{"formula": "Hf₂Mg₃CoRh₆", "sg": "Cmmm, no. 65", "xc": "ML-r2SCAN", "interband ε2 (0.75 eV)": 46.6}